Machine-learning estimates, not calculations

With ML-predicted r²SCAN+rVV10, we obtain for antiperovskite Ti<sub>3</sub>AlN(110) grown on cubic PtSn<sub>2</sub>(110) a work of separation of 2.9 J/m².
With ML-predicted r²SCAN+rVV10, we obtain for tetragonal YSi<sub>2</sub>(001) grown on perovskite YScO<sub>3</sub>(001) (remark: this method failed a lab check: work of separation) a work of separation of 1.3 J/m².